README: all listed values are machine-learned estimates of what the stated method would give and should not be cited as calculations or measurements. Some random noise has been added.

The surrogate r2SCAN prediction for the dopant segregation energy of a single Ru interstitial in the interfacial region of V2B3/Si(001) (remark: an idealized interface) is -2.93 eV.
With the surrogate r2SCAN functional, the interface segregation energy for W at an interstitial site at an interface site in the TaNi2Ga/Si(110) stack (remark: an idealized interface) works out to -2.70 eV.
Note that the surrogate r2SCAN segregation energy (dopant energy at the best interface site minus that inside the semiconductor) for CaGe on Si(110) with In on the Si sublattice at the interface (remark: an idealized interface) is about -1.4 eV.
Applied to substitutional C at the boundary between Si(001) and a film of Ta2C (remark: an idealized interface), surrogate r2SCAN gives the bulk-to-interface transfer energy (dopant energy at the best interface site minus that in the semiconductor) as -0.6 eV.
The interfacial segregation energy (energy at the preferred interface site, taking the semiconductor interior as zero) that surrogate r2SCAN assigns to interstitial F at the plane of contact between Ni3Sn4 (relaxed from COD 2106093) and Ge(110) (remark: an idealized interface) is -1.0 eV.
For a system consisting of the Al_i defect at the plane of contact between Be and Si(110) (remark: an idealized interface), the surrogate r2SCAN segregation energy is -1.78 eV.
Next is Bi occupying one Ge site at the boundary between Ge(111) and a film of La (remark: an idealized interface), where surrogate r2SCAN puts the solute segregation energy (energy with the dopant at its preferred interface site less that with it in the semiconductor) at -2.34 eV.
At the surrogate r2SCAN level, the dopant segregation energy for an extra Cr atom between lattice sites at an interface site in the amorphous Ga2O3/Si(001) stack (remark: an idealized interface; a learned potential made the glass) is 0.09 eV.
